Neural-network predictions for possibly hypothetical materials

Cs₆MnZnTe₁₇ (space group No. 146) | ML-r2SCAN and r2SCAN+rVV10 | electronic permittivity 8.9
Sr3(PO4)2 (space group P43), at 300 K | ML-r2SCAN | isotopically pure lattice thermal conductivity 1.25 W/(m K)
MgFeCoP₂ (space group No. 174) | ML-HSE06 | predicted band gap 0.00 eV
AlSb/In0.25Al0.75As on GaSb(001) | ML-HSE06+SOC (remark: this method failed a lab check) | hole barrier from the first layer into the second 0.35 eV
Al₄Rh₂O₉ (space group No. 165) | ML-HSE06 | formation energy -2.35 eV per atom
Amm2 BaTiO₃(010)/F4̄3m CdSe(110) heterojunction, coincidence cell 3 | ML-r2SCAN+rVV10 with HSE06 band edges | valence offset (film less substrate) -1.77 eV
RhVS₄ (space group No. 19) | ML-r2SCAN | predicted band gap 0.30 eV
I4/m Ti₄O₅(001) with a P3̄m1 HfS₂(0001) overlayer | ML-r2SCAN+rVV10 (remark: this method failed a lab check) | work of separation 1.33 J/m²
R-3c CaCO3(10-11) on P42/mnm IrO2(100) | ML-r2SCAN+rVV10 (remark: this method failed a lab check) | work of separation 1.20 J/m²
Sr₃LaTaTeF₁₂ (space group No. 9), interstitial La, in the growth that favours it most | ML-r2SCAN with HSE06 band edges (remark: further charges may be stable) | formation energy with Fermi level in mid gap 3.48 eV
BaCd2Te3 (space group P21/c), neutral Te vacancy, Te-rich | ML-r2SCANh | formation energy 2.25 eV
MgY/Ge(001) contact | ML-r2SCAN with HSE06 band edges (remark: this method failed a lab check) | electron barrier 0.28 eV